{"compound": "Pt4CuSn", "space_group": "C2/m", "method": "ML-r2SCAN meta-GGA", "plasma frequency [eV]": 5.98}
{"compound": "Sr3Ru4Al12 intermetallic", "space_group": "P63/mmc", "method": "ML-r2SCAN meta-GGA", "plasma frequency [eV]": 2.09}
{"compound": "Ti3MoRh intermetallic", "space_group": "Cmcm", "method": "ML-r2SCAN meta-GGA", "plasma frequency [eV]": 3.28}
{"compound": "Nb4MoMn intermetallic", "space_group": "P4/mmm", "method": "ML-r2SCAN meta-GGA", "plasma frequency [eV]": 5.77}